Learned estimates of DFT results for known or invented materials (not simulated directly).

C10H8ClNO3 in P21 | ML-HSE06 hybrid DFT | estimated electronic band gap: 3.8 eV
LiAlSiTe2Se2 in C2 | ML-HSE06 hybrid DFT | estimated electronic band gap: 2.6 eV
Pb5Y3S8 in R-3m | ML-HSE06 hybrid DFT | estimated electronic band gap: 0.0 eV
La3GdO4Cl4 in Pmm2 | ML-DD-RSH-CAM with spin-orbit coupling | estimated electronic band gap: 7.1 eV
Nd2Th4Sb3As3S2 in Cc | ML-HSE06 hybrid DFT (remark: 4f levels left out) | estimated electronic band gap: 0.2 eV
Tl2Sc4O7 in P4_2/mmc | ML-HSE06 hybrid DFT | estimated electronic band gap: 2.7 eV
Na2HgGeTe4 in I-4 | ML-HSE06 hybrid DFT | estimated electronic band gap: 1.6 eV
Tl4SmTe4 in C2/m | ML-HSE06 hybrid DFT (remark: 4f levels left out) | estimated electronic band gap: 0.0 eV